Estimates, from a fitted model

For each compound: ML-estimated refractive index; ML-estimated band gap E_g [eV]; ML-estimated Debye temperature Θ_D [K]; ML-estimated formation enthalpy [eV/at.]
ScMnPO: 2.90 0.78 400 -2.09
Mn₇In₂Se₆F₈: 2.21 2.55 250 -1.81
NaIn(CO₃)₂: 1.67 4.97 440 -1.79
Cr3Ni2O12Rb2: 1.95 1.57 310 -1.76
Ba₀.₃₈Ge₀.₆₂HfO₃: 2.15 3.85 390 -3.15
DyHO₂: 1.87 5.43 400 -2.90
Ni₇Si₃O₁₂F₂: 1.84 4.53 610 -2.12
CaZrGe2O7: 1.82 5.41 470 -2.77
Tl₂CuH₁₂Se₂O₁₄: 1.66 3.04 250 -0.95
CaCo₄O₇: 2.53 1.31 460 -1.59
Ca₁.₉₉Na₀.₀₁Mg₀.₀₁Al₀.₀₁SiO₄: 1.69 6.84 600 -3.44
FeH₄(SbO)₂: 2.39 1.70 220 -0.56
K2Ni2(SeO4)3: 1.68 3.64 330 -1.22
P63 Na15Y8Pd3BrO25: 1.90 2.04 450 -2.43
Tl₂ZnSe₂O₁₄H₁₂: 1.64 4.29 230 -1.00
(NH₄)₂GeCl₄: 1.66 4.40 250 -0.64
CoH₄(BrO)₂: 1.76 3.65 250 -0.94
Sb0.5Ta0.5BO4: 2.01 4.18 610 -2.49
YbBi₂O₄F: 2.17 2.57 290 -2.37
KPdCl₃: 1.90 2.05 180 -1.33
P21/c SrCl2O6: 1.57 7.44 270 -0.87
Eu₀.₀₁Mg₀.₉₉S: 2.24 5.01 530 -1.76
TlClO: 2.13 2.35 170 -0.86
TmBr₃ (P6₃/m, no. 176): 1.85 5.14 140 -2.16
ordered Ge₀.₁₂₅Sn₀.₈₇₅O₂: 2.01 3.84 560 -1.96
Mg₆Se₅S: 2.41 4.36 380 -1.56
TaAg₃S₄: 2.26 2.61 160 -0.54
Yb₃CrS₆: 2.92 1.36 280 -1.87
Ca₃Ga₂Pb₃O₁₂: 2.14 2.64 390 -2.05
Ba₄FeO₈ScSr: 2.06 2.48 350 -2.98
IrCl0.01Br2.99: 2.48 1.85 140 -0.43
Rb₄Ni₂Se₃I₂O₁₈: 1.71 3.58 260 -1.16